Ag (111)/CsH (100) / ML-r²SCAN+rVV10 (remark: this method failed a lab check) / work of separation: 0.50 J/m²
LiNbO$_{3}$ (11$\bar{2}$0)/hexagonal MoS$_{2}$ (0001) / ML-r²SCAN+rVV10 (remark: this method failed a lab check) / work of separation: 0.31 J/m²
Cd$_{8}$Te$_{7}$Se in F$\bar{4}$3m, No. 216, cadmium vacancy migration, ion charge: 2, path: the easiest / ML-r²SCAN+rVV10 on a learned potential's paths / migration barrier: 0.92 eV
ScMgFeSn in F-43m, (110) surface / ML-r2SCAN / adsorption energy of H2O by r2SCAN: -0.90 eV
Ba2MgN2 in I4/mmm, (110) surface / ML-r²SCAN+rVV10 / ionization energy: 2.61 eV
Pt$_{3}$Sc$_{5}$ in P4/ncc, No. 130 / ML-PBEsol / energy of formation: -1.00 eV/atom
Re (10$\bar{1}$1)/trigonal La$_{2}$O$_{3}$ (0001) interface / ML-r²SCAN+rVV10 with HSE06 band edges (remark: this method failed a lab check) / electron barrier: 1.74 eV
Ag$_{3}$SbSe$_{4}$ in P4$_{1}$, No. 76 / ML-evGW0 / estimated band gap: 0.85 eV
InRh$_{5}$Sc$_{2}$B$_{2}$ in P4/mmm, No. 123 / ML-r2SCAN / energy of formation: -0.86 eV/atom
GeBPO$_{5}$ in P1, No. 1, V$_\text{B}$, in the growth environment that most promotes this defect / ML-r²SCAN with HSE06 band edges (remark: further charges may be stable) / formation energy with Fermi level in mid gap: 1.27 eV
amorphous Sr56Al22P22 oxide / ML-r2SCAN (remark: a learned potential made the glass) / static dielectric constant: 10.2
amorphous S6Si94 / ML-r²SCAN+rVV10 (remark: a learned potential made the glass) / density: 3.36 g/cm³
In$_{0.5}$Ga$_{0.5}$As/AlAs interface, coherently strained to (001)-oriented InP / ML-HSE06 + spin-orbit coupling (remark: this method failed a lab check) / hole barrier from the first layer into the second: 0.40 eV
barium aluminate in P6$_{3}$, No. 173 / ML-r2SCAN (remark: without LO-TO splitting) / top optical phonon: 937 cm-1
Sb in the Co matrix (T = 700 K) / ML-r2SCAN / free energy of segregation to grain boundaries: -0.67 eV
Au$_{3}$La$_{9}$Se$_{4}$O$_{8}$ in P$\bar{4}$2$_{1}$m, No. 113 / ML-r2SCAN / mean electron mass: 0.54 m_e